NaCrP₂O₇ (P2/c), at 300 K / ML-r²SCAN+U / median heat-carrier lifetime 3.95 ps
Rb₂Mn₃S₄ (Ibam), at 300 K / ML-r²SCAN+rVV10 / median heat-carrier lifetime 8.6 ps
Nd8Mn4CrPb5O22 (P222), at 300 K / ML-r²SCAN+U / median heat-carrier lifetime 9.0 ps
Cs4KTlTi2O7 (P3221), at 300 K / ML-DFT-r2SCAN / median heat-carrier lifetime 4.7 ps
BAs₂P (Pm), at 300 K / ML-DFT-r2SCAN / median heat-carrier lifetime 49 ps
Y₇CoI₁₂ (P1), at 300 K / ML-r²SCAN+rVV10 / median heat-carrier lifetime 16.8 ps
ordered Mg₀.₂₅Hg₀.₂₅Zn₀.₅Te (P6₃), at 300 K / ML-r²SCAN+rVV10 / median heat-carrier lifetime 43 ps
ordered GeSe₀.₈S₀.₂ (Pnma), at 300 K / ML-r²SCAN+rVV10 / median heat-carrier lifetime 12.3 ps
KAsO2 (C2/c), at 300 K / ML-DFT-r2SCAN / median heat-carrier lifetime 3.43 ps
Eu₃Sb₅O₁₂ (I4̄3m), at 300 K / ML-DFT-r2SCAN / median heat-carrier lifetime 14.8 ps
AuCl₃ (Cmcm), at 300 K / ML-r²SCAN+rVV10 / median heat-carrier lifetime 8.1 ps
SrBi₂PdO₆ (R3), at 300 K / ML-DFT-r2SCAN / median heat-carrier lifetime 3.88 ps